Estimated by a model fitted to DFT

PdTe2(0001) on top of TiSi2(010) [Cmcm] / ML-r2SCAN+rVV10 / interfacial work of separation: 1.88 J/m^2
C2 Ni5Ge3(100) on P4/nmm SrHCl(001) / ML-r2SCAN+rVV10 (remark: this method failed a lab check: work of separation) / interfacial work of separation: 0.51 J/m^2
YB2(10-10) on top of ZrGe2(021) / ML-r2SCAN+rVV10 / interfacial work of separation: 3.45 J/m^2
GaGeTe(0001) on top of RbAlF4(001) / ML-r2SCAN+rVV10 / interfacial work of separation: 0.12 J/m^2
hexagonal Co(0001) on top of FeCo(110) / ML-r2SCAN+rVV10 / interfacial work of separation: 4.89 J/m^2
P63/mmc LiO(10-10) on P-3m1 BaMg2As2(0001) / ML-r2SCAN+rVV10 / interfacial work of separation: 0.8 J/m^2
Cd(10-11) on top of CuAu(101) / ML-r2SCAN+rVV10 / interfacial work of separation: 2.13 J/m^2
Au(111) on top of Zr5Te4(100) / ML-r2SCAN+rVV10 / interfacial work of separation: 1.39 J/m^2
R-3m HgIn(10-14) on P4/mbm Ta3B2(100) / ML-r2SCAN+rVV10 / interfacial work of separation: 2.37 J/m^2
Ta2B(001) on top of NbSi2(0001) / ML-r2SCAN+rVV10 / interfacial work of separation: 4.55 J/m^2
Ta2GaC(0001) on top of Cr(100) / ML-r2SCAN+rVV10 / interfacial work of separation: 3.97 J/m^2
Fe2B(211) on top of TiC(100) / ML-r2SCAN+rVV10 / interfacial work of separation: 3.14 J/m^2
cubic La(110) on top of Ir3Si(110) / ML-r2SCAN+rVV10 / interfacial work of separation: 4.48 J/m^2
Cu(110) on top of Ba3SnO(110) / ML-r2SCAN+rVV10 / interfacial work of separation: 1.3 J/m^2
Zr3AlN(021) on top of AgCd2GaS4(100) / ML-r2SCAN+rVV10 (remark: this method failed a lab check: work of separation) / interfacial work of separation: 2.38 J/m^2
P6322 Ni3N(10-11) on I4/mmm OsAl2(101) / ML-r2SCAN+rVV10 (remark: this method failed a lab check: work of separation) / interfacial work of separation: 4.82 J/m^2
Nb3Sn(100) on top of Ir(100) / ML-r2SCAN+rVV10 / interfacial work of separation: 5.76 J/m^2
YMg(110) on top of SiC(110) [F-43m] / ML-r2SCAN+rVV10 (remark: this method failed a lab check: work of separation) / interfacial work of separation: 3.23 J/m^2
α-W(100) on top of NaRhO2(10-14) / ML-r2SCAN+rVV10 (remark: this method failed a lab check: work of separation) / interfacial work of separation: 4.43 J/m^2
CoAl(110) on top of Cs2O(0001) / ML-r2SCAN+rVV10 (remark: this method failed a lab check: work of separation) / interfacial work of separation: 0.47 J/m^2
WSi2(001) on top of RbNdS2(0001) / ML-r2SCAN+rVV10 (remark: this method failed a lab check: work of separation) / interfacial work of separation: 0.27 J/m^2
Al5C3N(0001) on top of GeS(100) / ML-r2SCAN+rVV10 / interfacial work of separation: 0.47 J/m^2
Fd-3m ScNi2(110) on Pm-3m LaSn3(100) / ML-r2SCAN+rVV10 / interfacial work of separation: 3.03 J/m^2
Fe3O4(100) on top of LaNi2(100) / ML-r2SCAN+rVV10 / interfacial work of separation: 2.4 J/m^2
Ccce AuSn4(010) on Pm-3m RbCaF3(100) / ML-r2SCAN+rVV10 (remark: this method failed a lab check: work of separation) / interfacial work of separation: 0.35 J/m^2
Ac(110) on top of Ti2O(10-10) / ML-r2SCAN+rVV10 / interfacial work of separation: 2.47 J/m^2
CaTiO3(010) on top of Cu2ZnSnS4(100) / ML-r2SCAN+rVV10 / interfacial work of separation: 0.41 J/m^2
LaCd(100) on top of Li3As(10-10) / ML-r2SCAN+rVV10 (remark: this method failed a lab check: work of separation) / interfacial work of separation: 1.09 J/m^2
InTe(111) on top of LaMg3(110) / ML-r2SCAN+rVV10 / interfacial work of separation: 1.51 J/m^2
Ag(100) on top of TlInSe2(110) / ML-r2SCAN+rVV10 (remark: this method failed a lab check: work of separation) / interfacial work of separation: 1.04 J/m^2
InN(0001)A on top of Bi2O3(010) / ML-r2SCAN+rVV10 / interfacial work of separation: 0.78 J/m^2
Cmcm SrSn(111) on I4/mmm La2O2Te(102) / ML-r2SCAN+rVV10 (remark: this method failed a lab check: work of separation) / interfacial work of separation: 0.73 J/m^2